This document contains no calculations or measurements, only machine-learned estimates of what each named method would give. Some random noise has been added.

This section concerns Nb6C5 on Si(111) with one B atom in place of a host Si atom at the interface (remark: an idealized interface), whose segregation energy (minimum dopant energy over interface sites minus its energy within the semiconductor) in ML-r2SCAN is about -0.77 eV.
We report the ML-HSE06 neutral binding energy (referenced to the two isolated neutral defects, positive if pairing is favoured) for a complex of the Cr_Ge substitutional defect and Mn at an interstitial site at nearest-neighbour separation in germanium as 2.71 eV.
As for Pt(001) on α-cristobalite-type SiO2(101) with an amount of F equivalent to 1.17 ML trapped beneath the film (remark: this method failed a lab check: a work of adhesion's change between two substrates), the interfacial work of separation with ML-r2SCAN+rVV10 comes out at 0.82 J/m².
The ML-HSE06 data give the association energy (energy released on pairing, with all species neutral) for Ba substituting for Ti immediately neighbouring an extra Mo atom between lattice sites in anatase TiO2 as 4.9 eV.
Property: defect-defect binding energy; system: the 1NN complex of Mg substituting for Ga with the Al interstitial in zinc-blende GaAs (remark: all defects neutral); ML-HSE06 value: 2.6 eV.
Within ML-HSE06, the defect-pair binding energy for a defect pair in θ-Al2O3 with the Na_Al substitutional defect next to the B_i defect (remark: all defects neutral) comes to about 8.5 eV.
We consider substitutional S in the first coordination shell of Na substituting for C in diamond, for which the ML-HSE06 pair stabilization energy (energy saved by combining two neutral defects into a neutral complex) is 5.7 eV.
Applied to an interstitial S atom at the interface of Si(111) with an overlayer of CaAl2 (remark: an idealized interface), ML-r2SCAN gives the minimum segregation energy (interface minus semiconductor interior, at the most favourable site) as -4.5 eV.
ML-HSE06 | a pair of adjacent defects in Si (Fd-3m) comprising the Mg_Si substitutional defect and a substitutional Ni atom (remark: all defects neutral) | defect-defect binding energy | about 1.5 eV
ML-r2SCAN predicts the relaxed interfacial work of separation for the Co(0001)/fluorite-type ThO2(111) interface with a sheet density of 2.1e14 Cl atoms per cm² (remark: not checked against measurements) to be about 0.3 J/m².
